Surrogate-model predictions for real and hypothetical materials:

Q: What does ML-r²SCAN give for CaPd2InGa2 (P-3m1)?
A: The cohesive energy is 3.71 eV/atom.

Q: What does ML-r²SCAN give for La5Nb2Co9Ge23 (R-3c)?
A: The cohesive energy is 4.61 eV/atom.

Task: estimate the ML-r²SCAN result for FeIrRhY2 (Imm2).
Answer: cohesive energy 5.76 eV/atom

Task: estimate the ML-r2SCAN+rVV10 result for La4PtGeSe2 (P2/m).
Answer: cohesive energy 5.77 eV/atom

Task: estimate the ML-r²SCAN result for Zn3Cr2Ge2Sb5Pd3Pt5 (P1).
Answer: cohesive energy 4.01 eV/atom

Q: What does ML-r2SCAN+rVV10 give for Eu3La2ScP6 (C2/m)?
A: The cohesive energy is 5.04 eV/atom.

Q: What does ML-r²SCAN give for Zr3Sc7Ir4 (C2/m)?
A: The cohesive energy is 5.97 eV/atom.

Q: What does ML-r²SCAN give for Ag3Cr12InS2 (P-3)?
A: The cohesive energy is 3.37 eV/atom.

Task: estimate the ML-r2SCAN+rVV10 result for Al3Si16Ge8As2O (P21/c).
Answer: cohesive energy 4.46 eV/atom

Q: What does ML-r²SCAN give for Au3RhCa4 (Pmmm)?
A: The cohesive energy is 3.70 eV/atom.

Task: estimate the ML-r²SCAN result for SnSbO3 (C2).
Answer: cohesive energy 4.38 eV/atom

Q: What does ML-r2SCAN+rVV10 give for NbGaAsO5 (P21/c)?
A: The cohesive energy is 5.52 eV/atom.